Task: estimate the ML-r2SCAN with HSE06 band edges result for neodymium-site terbium in RbNd(CO3)2 (No. 15) (in the growth environment that most promotes this defect) (remark: further charges may be stable).
Answer: formation energy ΔEf with the Fermi level at the center of the bandgap 0.11 eV

Q: What does an ML model of the study of a defect (r2SCAN, against HSE06's band edges) give for the hydrogen interstitial in Sr2P7I (No. 198) (remark: further charges may be stable)?
A: The E_f(defect) at EF = (EV + EC)/2 for the most favorable chemical potentials is 1.41 eV.